formula & method & interfacial dipole [eV] \\
\hline
SnO$_{2}$(110) [P4$_{2}$/mnm] deposited on SnSe$_{2}$(0001) [P$\bar{3}$m1] & ML-r2SCAN+rVV10 & 0.42 \\